Estimates, from a fitted model

For each compound: ML-estimated volume per atom V₀ [Å³]; ML-estimated formation energy [eV/atom]; ML-estimated total thermal conductivity [W/(m K)]; ML-estimated highest zone-centre phonon frequency [meV]; ML-estimated polycrystalline bulk modulus [GPa]
BaGeBeS4 = 23.4, -1.34, 1.75, 73, 40
KGdZnS3 = 24.5, -1.76, 1.49, 42, 36
NaMn6Te8 = 26.2, -0.52, 1.55, 26, 33
AsBr3F6 = 20.2, -1.35, 1.12, 87, 11
Cu2Ge = 13.33, -0.03, 58, 30, 120
CeMn3Cd3Se8O26 = 14.51, -1.42, 1.38, 110, 49
CeRh2P2 = 16.30, -1.17, 5.1, 51, 150
RbBe4Al4B12O28 (space group #215) = 8.00, -2.96, 12.1, 160, 220
GePt2O4 = 11.42, -1.05, 16.0, 92, 230
CsGaH8N4 = 11.24, -0.36, 1.75, 410, 24
K2CaF4 = 17.63, -3.52, 3.29, 44, 40
InH7Ga5P2Cl4 = 18.51, -0.50, 1.50, 250, 18
TiSrAs2O8 = 13.68, -2.30, 2.51, 120, 62
Ba2GdCrO6 (space group #2) = 15.28, -3.00, 2.24, 99, 110
LiGaGeS4 = 21.6, -0.89, 3.13, 54, 34
K2SeS3 = 28.9, -0.83, 0.88, 55, 15
Rb3TlBr6 = 38.5, -1.46, 0.405, 21, 12
Ga2BiTe4Cl7 = 31.3, -0.86, 0.59, 44, 18
Li5PVO7 = 9.60, -2.57, 2.43, 130, 72
SmIn0.2Ga0.8Sb2 = 26.5, -0.73, 9.5, 23, 66
Tm2GeCoO6 = 11.19, -2.88, 2.98, 91, 180
TmRu4B = 14.39, -0.30, 13.2, 68, 230
K4Ti3O9 = 15.34, -2.80, 2.24, 100, 68
Re3Se3.4S0.6Br = 23.8, -0.49, 0.98, 53, 25